Estimates from a network trained on simulations for possibly hypothetical materials:

formula	space group	theory	result
zinc manganese oxide (Zn$_{2}$MnO$_{4}$)	No. 91	ML-r²SCAN+U	hole mass 4.0 m₀
TlYBrCl$_{2}$	No. 12	ML-r²SCAN+rVV10	hole mass 4.3 m₀
Gd$_{3}$AsP$_{2}$Se$_{9}$S$_{3}$	No. 19	ML-r²SCAN+rVV10	hole mass 2.55 m₀
Bi$_{3}$Ga$_{6}$AsO$_{15}$	No. 109	ML-r²SCAN	hole mass 2.62 m₀
GeYH$_{4}$Cl$_{3}$	No. 160	ML-HSE06 with spin-orbit coupling where it matters, averaged at 300 K, over all directions	average effective mass of holes with the HSE06 hybrid functional 1.06 m₀
potassium orthostannate	No. 2	ML-r²SCAN	hole mass 15.0 m₀
magnesium titanium chloride (MgTiCl$_{6}$)	No. 162	ML-r²SCAN+rVV10	hole mass 2.25 m₀
sodium silver hafnium selenide (NaAg$_{3}$HfSe$_{4}$)	No. 215	ML-r²SCAN+rVV10	hole mass 0.85 m₀
SrCuV2O7	P-1	ML-r²SCAN	hole mass 14.4 m₀
magnesium nickel oxide (MgNiO$_{2}$)	No. 113	ML-r²SCAN+U	hole mass 2.23 m₀
Cs$_{4}$B$_{9}$Se$_{9}$	No. 2	ML-r²SCAN+rVV10	hole mass 4.0 m₀
Rb7Na38BiAs14	I41/a	ML-r²SCAN+rVV10	hole mass 4.0 m₀